Neural-network predictions for materials that may not exist (not calculations).

ML-r²SCAN run on (10-10)-oriented Ag3Cu10 surface in P6_3/m finished: work function = 4.4 eV